Surrogate-model predictions

a film of hexagonal NbN(101̄0) on cubic RuSi(100) was studied in ML-predicted r2SCAN+rVV10 (remark: this method failed a lab check: work of separation), where its separation work equals 2.8 J/m2.
R-3m KTbS2(10-14) on I-42d ZnGeAs2(110) was studied in ML-predicted r2SCAN+rVV10, where its separation work equals 0.5 J/m2.
a film of hexagonal NbN(101̄0) on cubic BaS(100) was studied in ML-predicted r2SCAN+rVV10 (remark: this method failed a lab check: work of separation), where its separation work equals 0.7 J/m2.
Within ML-predicted r2SCAN+rVV10, a film of cubic ThRh₃(100) on cubic Pb(100) is found to have a separation work of 2.9 J/m2.
P-3m1 SnSe2(0001) on Fm-3m CaTe(100) was studied in ML-predicted r2SCAN+rVV10, where its separation work equals 0.3 J/m2.
Within ML-predicted r2SCAN+rVV10, a film of tetragonal WSi₂(101) on orthorhombic IrSi(011) is found to have a separation work of 3 J/m2.
Within ML-predicted r2SCAN+rVV10, a film of monoclinic TiO(201̄) on tetragonal AgLaOS(102) (remark: this method failed a lab check: work of separation) is found to have a separation work of 1.7 J/m2.
Within ML-predicted r2SCAN+rVV10, a film of cubic SrO(100) on rhombohedral NaLuS₂(101̄4) is found to have a separation work of 0.6 J/m2.
Within ML-predicted r2SCAN+rVV10, a film of cubic ZnTe(100) on cubic MgSe(100) is found to have a separation work of 0.4 J/m2.
Co(0001) on Ti-ended Ti2AlN(0001) (211 MAX structure) was studied in ML-predicted r2SCAN+rVV10 (remark: this method has passed no lab check, and failed one on pairs that react), where its ideal work of separation (W_sep) equals 5.3 J/m2.
Within ML-predicted r2SCAN+rVV10, Mo(110) deposited on diamond-type C(001) (remark: this method failed its lab check) is found to have an ideal work of separation (W_sep) of 4.2 J/m2.
Within ML-predicted r2SCAN+rVV10, a film of cubic Pd(111) on cubic TiTc(111) is found to have a separation work of 5 J/m2.
Within ML-predicted r2SCAN+rVV10, a film of cubic TmIn₃(110) on tetragonal Zr₂Ni(110) is found to have a separation work of 3 J/m2.
a film of hexagonal Zr₂InN(0001) on orthorhombic Y₃Ge₅(001) was studied in ML-predicted r2SCAN+rVV10, where its separation work equals 3.6 J/m2.
Ti(0001) deposited on CeO₂(110) was studied in ML-predicted r2SCAN+rVV10 (remark: this method failed a lab check: a work of adhesion's change between two substrates), where its ideal work of separation (W_sep) equals 3.7 J/m2.
Within ML-predicted r2SCAN+rVV10, a film of tetragonal ZrS(001) on cubic NbN(100) is found to have a separation work of 1 J/m2.
Within ML-predicted r2SCAN+rVV10, P6/mmm TiB2(0001) on Pm-3m ZrRu(111) is found to have a separation work of 5.9 J/m2.
Within ML-predicted r2SCAN+rVV10, a film of orthorhombic Ga(001) on trigonal Mg₃Sb₂(0001) (remark: this method failed a lab check: work of separation) is found to have a separation work of 1.1 J/m2.
Within ML-predicted r2SCAN+rVV10, a film of cubic Rh(100) on orthorhombic YGe₃(001) is found to have a separation work of 4.1 J/m2.
a film of tetragonal Cu₂ZnSnS₄(100) on orthorhombic KCuO₂(010) was studied in ML-predicted r2SCAN+rVV10, where its separation work equals 0.2 J/m2.